Approximate values from a learned model for possibly hypothetical materials (not calculations):

ML-r2SCAN+rVV10 run on cubic Rb2O(111) with a rhombohedral LiPb(10-11) overlayer (remark: this method failed a lab check) finished: W_sep = 0.48 J m⁻²
ML-r2SCAN+rVV10 run on Pm-3m RuAl(100) on Cmc21 Ag2GeS3(100) (remark: this method failed a lab check) finished: W_sep = 3.22 J m⁻²
ML-r2SCAN+rVV10 run on body-centered cubic V(111) with a hexagonal TaB2(0001) overlayer (remark: this method failed a lab check) finished: W_sep = 5.86 J m⁻²
ML-r2SCAN+rVV10 run on Fm-3m TiN(100) on I-42d CuInTe2(110) (remark: this method failed a lab check) finished: W_sep = 0.74 J m⁻²
ML-r2SCAN+rVV10 run on P6422 TaSi2(0001) on P-3m1 PtSe2(0001) (remark: this method failed a lab check) finished: W_sep = 1.23 J m⁻²
ML-r2SCAN+rVV10 run on trigonal MgCl2(0001) with a cubic Cu3Au(110) overlayer (remark: this method failed a lab check) finished: W_sep = 0.33 J m⁻²
ML-r2SCAN+rVV10 run on orthorhombic Ge2ON2(010) with a face-centered cubic Pt(111) overlayer (remark: this method failed a lab check) finished: W_sep = 2.36 J m⁻²
ML-r2SCAN+rVV10 run on cubic SiGe(110) with a cubic K2O(111) overlayer (remark: this method failed a lab check) finished: W_sep = 0.49 J m⁻²
ML-r2SCAN+rVV10 run on cubic PbSe(111) with an ε-Ni3N(0001) overlayer (remark: this method failed a lab check) finished: W_sep = 1.33 J m⁻²
ML-r2SCAN+rVV10 run on high-temperature BaSiO3(001) with an α-Ta(110) overlayer (remark: this method failed a lab check) finished: W_sep = 0.97 J m⁻²
ML-r2SCAN+rVV10 run on hexagonal Ru(10-10) with a hexagonal Hf5Ge3(0001) overlayer (remark: this method failed a lab check) finished: W_sep = 5.04 J m⁻²
ML-r2SCAN+rVV10 run on Cmmm BiTi8O7(010) on I4122 CdAs2(100), fit 3 (remark: this method failed a lab check) finished: W_sep = 1.11 J m⁻²
ML-r2SCAN+rVV10 run on orthorhombic BiTaO4(010) with a hexagonal LaGa2(10-11) overlayer (remark: this method failed a lab check) finished: W_sep = 1.50 J m⁻²
ML-r2SCAN+rVV10 run on cubic SrSe(100) with a Cu3Au-type HfIr3(100) overlayer (remark: this method failed a lab check) finished: W_sep = 1.60 J m⁻²
ML-r2SCAN+rVV10 run on trigonal SiO2(10-11) with a Fe2P-type Pd2Si(0001) overlayer, coincidence cell 2 (remark: this method failed a lab check) finished: W_sep = 2.09 J m⁻²
ML-r2SCAN+rVV10 run on hexagonal Zr(0001) with an orthorhombic Fe3Al2Si4(010) overlayer (remark: this method failed a lab check) finished: W_sep = 4.06 J m⁻²
ML-r2SCAN+rVV10 run on I4/mcm Nb5Ge3(101) on P-3m1 Ni2In3(0001) (remark: this method failed a lab check) finished: W_sep = 2.81 J m⁻²
ML-r2SCAN+rVV10 run on orthorhombic LaYO3(100) with a hexagonal WSe2(0001) overlayer (remark: this method failed a lab check) finished: W_sep = 0.38 J m⁻²
ML-r2SCAN+rVV10 run on oP10-CrB4(001) with a B2 NdCd(100) overlayer (remark: this method failed a lab check) finished: W_sep = 3.47 J m⁻²
ML-r2SCAN+rVV10 run on cubic LaN(100) with a tetragonal AlGaAs2(001) [zincblende (100)] overlayer (remark: this method failed a lab check) finished: W_sep = 1.45 J m⁻²
ML-r2SCAN+rVV10 run on fluorite-type RaF2(111) with a rhombohedral BiFeO3(11-20) overlayer (remark: this method failed a lab check) finished: W_sep = 0.96 J m⁻²
ML-r2SCAN+rVV10 run on MgIn2O4(111) (Fd-3m) with an anosovite-type Ta3N5(110) overlayer (remark: this method failed a lab check) finished: W_sep = 2.11 J m⁻²
ML-r2SCAN+rVV10 run on monoclinic AlGa3N4(010) [wurtzite (11-20)] with a cubic ScAuSn(110) overlayer (remark: this method failed a lab check) finished: W_sep = 1.73 J m⁻²
ML-r2SCAN+rVV10 run on rhombohedral Pt2Te3(0001) with a hexagonal Ti(0001) overlayer (remark: this method failed a lab check) finished: W_sep = 2.22 J m⁻²